Calculated results with some random noise added

InGaZnO4 (P2/m), single W atom replacing In with interstitial O as its nearest neighbour, an ordered alloy by approximate HSE06 (remark: the host may rearrange around W_In–O_i(0)) → charge-neutral pair binding energy 1.89 eV
wurtzite ZnO, complex of the V_O defect and the Na_Zn substitutional defect at nearest-neighbour separation by approximate HSE06 → ε(+1/-1) − E_V 1.95 eV
SiC (F-43m), interstitial H atoms, q = +1, 3C by approximate r2SCAN → hopping barrier for long-range diffusion (in all three dimensions) 0.47 eV
w-AlN, one H atom in an interstitial position in the first coordination shell of substitutional Zn on the Al site by approximate HSE06 → binding energy with pair and constituents neutral 4.34 eV
diamond cubic Si (Fd-3m), Zn at a site normally held by Si and S substituting for Si on neighbouring sites by approximate HSE06 → binding energy of the complex formed via S_Si(+1) + Zn_Si(-1) → S_Si–Zn_Si(0) 2.43 eV
β-Ga2O3 (C2/m), Ca on the Ga sublattice adjacent to N on the O sublattice by approximate HSE06 (remark: Ca_Ga–N_O(+1) has rearranged away from the named sites; the host may rearrange around Ca_Ga–N_O(+1)) → +3/+1 level, VBM-referenced 0.75 eV
diamond, beryllium substituting for carbon next to tin on the carbon site by approximate HSE06 → binding energy (positive if they attract) (Be_C(-2) + Sn_C(0) → Be_C–Sn_C(-2)) -0.9 eV
ferroelectric orthorhombic HfO2, N on the O site paired with Si substituting for Hf by approximate HSE06 (remark: some electrons of N_O–Si_Hf(-3) may be the host's own; N_O–Si_Hf(-6) may not be converged; some electrons of N_O–Si_Hf(-6) may be the host's own) → -3/-6 level, VBM-referenced 5.69 eV
Cu2O (Pn-3m), interstitial Ru atoms, q = +1, cuprite, unpaired electrons: 3 by approximate r2SCAN (remark: The search reached its limit of time before it had tried every likely hop, so a lower path is likelier than usual; The lowest form's or the saddle's largest moves, in the smaller cell and then in HSE06, add up to over 0.8 Å, so HSE06's value is less sure) → kinetic barrier to long-range diffusion (in all three dimensions) 0.68 eV
SnO2 (P42/mnm), vacancy-mediated F diffusion, rutile, on O's site, paired with a vacancy of O, charge +1 by approximate r2SCAN (remark: The lowest form has the vacancy as far from the guest as the definition allows, so they may repel, and be kept together only by the definition; In r2SCAN, at the highest saddle, a mostly filled level lies 0.13 eV above the host's conduction edge, so with that method's gap the defect may not hold this charge there) → energy barrier for diffusion (excluding formation) (in all three dimensions) 2.06 eV
HfZrO4 (Pc), Sc at a Hf site paired with Y substituting for Zr, an ordered alloy by approximate HSE06 → binding energy (positive if they attract) (Sc_Hf(-1) + Y_Zr(-1) → Sc_Hf–Y_Zr(-2)) -0.21 eV
zinc-blende BAs, nearest-neighbor pair of Be at a B site and substitutional Be on the B sublattice by approximate HSE06 → ε(0/-1) above the valence band maximum 0.38 eV